About these data: all values are estimated by a machine-learned model of the named method and are neither calculated nor measured. Some random noise has been added.

This section concerns the Sn(100)/YF3(001) (β-YF3 structure) stack with an amount of N equivalent to 0.75 ML between the layers (remark: not checked against measurements), whose relaxed separation work in surrogate r2SCAN is about 0.1 J/m².
Within surrogate r2SCAN, the solute segregation energy (energy with the dopant at its preferred interface site less that with it in the semiconductor) for the F interstitial at the interface between amorphous Y2O3 and Si(001) (remark: an idealized interface; a learned potential made the glass) comes to -2.3 eV.
The predicted pair binding strength (energy by which the neutral pair lies below its separate neutral constituents) for SiGe (F-43m) with Sc at an interstitial site sitting right next to the H-on-Ge substitution, using surrogate HSE06, is about 3.2 eV.
The neutral-pair binding energy (positive when the pair is more stable than its separate neutral parts) obtained with surrogate HSE06 for a single As atom replacing Ge immediately neighbouring the Cd-on-Ge substitution in Ge is about 1.5 eV.
We report the surrogate r2SCAN+rVV10 work of separation after relaxation for an overlayer of Bi(0001) on baddeleyite-type ZrO2(001) with F at an areal density of 12.1 nm^-2 at the buried interface (remark: this method failed a lab check: a work of adhesion's change between two substrates) as 1.3 J/m2.
If surrogate r2SCAN is used for an interface between LaZn4 and Si(001) containing substitutional Te on the Si site (remark: an idealized interface), the resulting best-site segregation energy (interface minus semiconductor interior) is -2.9 eV.
The entry for the Co interstitial at the junction of Na and Si(110) (remark: an idealized interface) records the surrogate r2SCAN segregation energy (dopant energy at the best interface site minus that inside the semiconductor) as -1.57 eV.
Method: surrogate r2SCAN+rVV10; property: relaxed work of adhesion; structure: the interface between Cr(110) and Zr-ended orthorhombic perovskite-type SrZrO3(101) containing 1.0e15 atoms/cm² of Ti (remark: this method failed a lab check: a work of adhesion's change between two substrates); value: 2.1 J/m².
The surrogate HSE06 result for the neutral complex binding energy of the first-neighbour pair formed by S on the Ge sublattice and Hf at a site normally held by Si in SiGe, ordered as zinc blende (the real alloy is random) is about 1.5 eV.
Q: What is the surrogate HSE06 pair binding strength (energy by which the neutral pair lies below its separate neutral constituents) for Br occupying one N site and vanadium at an interstitial site in adjacent positions in the BN (F-43m) lattice? A: 0.6 eV.
Going by surrogate r2SCAN+rVV10, the work of adhesion (energy per area to part the interface into relaxed surfaces, leaving the impurity where the energy is lower) for a film of RuAl(110) on MoC(10-10) (tungsten carbide structure) with F at an areal density of 8.2 nm^-2 at the interface (remark: this method has passed no lab check, and failed one on pairs that react) should be about 0.81 J/m².
Within surrogate HSE06, the binding energy (neutral pair relative to its separate neutral parts, positive if bound) for the first-neighbour pair formed by the B_i defect and one Y atom in place of a host Si atom in silicon comes to 3.8 eV.
In this work, the segregation energy (best interface site versus semiconductor bulk, negative values favour pile-up) for the Hf_i defect at the boundary between Si(111) and a film of Zr5Ge3 (remark: an idealized interface) at the surrogate r2SCAN level is -2.9 eV.
Surrogate r2SCAN segregation energy (best interface site versus semiconductor bulk, negative values favour pile-up) for the Cl interstitial sitting between the Ta (bcc) film and the SiGe(110) surface (remark: an idealized interface): -1.19 eV.
With exchange and correlation described by surrogate r2SCAN, the best-site segregation energy (interface minus semiconductor interior) for the N-on-Si substitution in the interfacial region of HfB2/Si(001) (remark: an idealized interface) is about -3.6 eV.
For a system consisting of a single C atom replacing Si at the Si(111) face beneath a layer of Cu (remark: an idealized interface), the surrogate r2SCAN bulk-to-interface segregation energy is about -0.32 eV.
The surrogate HSE06 functional places the complex binding energy (sum of the two neutral formation energies minus that of the neutral pair) for a single vanadium atom replacing Sc and a single Zn interstitial on neighbouring sites in bixbyite Sc2O3 at 1.3 eV.
